{"formula": "FAu6Zn6", "sg": "P6/mmm, hexagonal", "xc": "ML-DFT (r2SCAN)", "ρ·λ [×10⁻¹⁶ Ω m²]": 15.0}
{"formula": "Sr8Ca3Mg5Sn", "sg": "Cmmm, orthorhombic", "xc": "ML-DFT (r2SCAN)", "ρ·λ [×10⁻¹⁶ Ω m²]": 29.5}
{"formula": "Ga4BiLu2Te", "sg": "I-42m, tetragonal", "xc": "ML-r2SCAN+rVV10", "ρ·λ [×10⁻¹⁶ Ω m²]": 22.3}
{"formula": "Mg3Zn4Ga2", "sg": "C2/m, monoclinic", "xc": "ML-DFT (r2SCAN)", "ρ·λ [×10⁻¹⁶ Ω m²]": 12.3}